# Learned estimates of DFT results for materials that may not exist

ML-DFT (r2SCAN) gives a dilute Ga solute in W (space group Im-3m) a heat of solution with respect to the pure elemental solute of 0.7 eV.